Approximate values from a learned model (not calculations).

[ML-r²SCAN] Mg₂Ni₃Cd₃ (P4/mmm): formation energy = -0.05 eV per atom
[ML-r2SCAN+rVV10] Rb2InBi5 (I4/mcm), (213) surface: surface energy = 0.36 J/m²
[ML-r2SCAN+U] Fe2I3OF (Amm2) (remark: without LO-TO splitting): highest zone-center phonon frequency = 583 cm⁻¹
[ML-r2SCAN with HSE06 band edges] Sm/AlN(0001̄) Schottky junction (remark: this method failed a lab check; 4f levels left out): electron barrier = 2.30 eV